Estimates, from a fitted model

# ML-estimated thermal conductivity [W/(m K)]; ML-estimated volume per atom [Å³ per atom]; ML-estimated highest zone-centre phonon frequency [cm-1]
Tl3SbSe3: 0.318 30 204
PrSbSe$_{2}$O: 1.44 23 418
AgFeSb (silver iron antimonide): 9.6 18.3 207
Ba$_{4}$TeP$_{4}$: 1.10 33 364
Na1 Nb1 Te3: 0.73 29 242
TbFeSb (terbium iron antimonide): 3.69 21 216
Hf$_{0.95}$V$_{0.05}$C$_{0.82}$ (hafnium vanadium carbide): 24.7 13.2 649
SeI$_{3}$: 0.70 39 226
Hf$_{2}$Zr$_{9}$Se$_{3}$S$_{19}$: 3.46 23 344
Lu$_{2}$Cd$_{2}$Hg$_{2}$Te$_{7}$ (lutetium cadmium mercury telluride): 0.58 32 176
Li$_{0.16}$Cs$_{0.84}$AlS$_{2}$ (lithium cesium aluminum sulfide): 1.10 28 548
Cd$_{0.98}$Mg$_{0.02}$CuF$_{4}$ (cadmium magnesium copper fluoride): 2.35 12.2 517
Ca$_{4}$GdPr$_{3}$O$_{10}$ (calcium gadolinium praseodymium oxide): 1.32 15.1 621
Fe$_{2}$Se$_{2}$Sb: 2.08 18.6 300
Ba$_{0.04}$Zn$_{0.96}$Sb (barium zinc antimonide): 2.45 25 196
Ag3V4S8: 1.07 17.1 398
triclinic Cs$_{2}$Tb$_{10}$Br$_{15}$ (cesium terbium bromide) (space group P$\bar{1}$): 0.69 32 214
Fe$_{0.2}$Cd$_{0.8}$Te (iron cadmium telluride): 1.59 32 186
KHoSe$_{2}$ (potassium holmium selenide): 2.80 28 186
PtRu3: 73 13.9 233
Tb$_{2}$Co$_{12}$N$_{7}$ (terbium cobalt nitride): 3.44 10.5 661
C$_{0.24}$Si$_{0.76}$: 54 14.5 739
LaFe4Bi12: 1.60 26 173
Zr$_{3}$Cu$_{4}$Sb$_{4}$ (zirconium copper antimonide): 15.1 19.2 230
HfPtSb (hafnium platinum antimonide): 5.01 19.4 192
SbIrSe$_{4}$: 3.37 23 260
EuPrO$_{3}$ (europium praseodymium oxide): 3.49 15.1 539
K3Li2ZnPb6Br19: 0.290 31 215
GaSiTe$_{3}$: 1.06 30 504
Sr3Hf2S7: 1.17 24 398
monoclinic CoIn$_{2}$Te$_{4}$ (cobalt indium telluride) (space group C2/m): 1.52 31 210
SnSe$_{3}$S$_{8}$: 1.47 26 444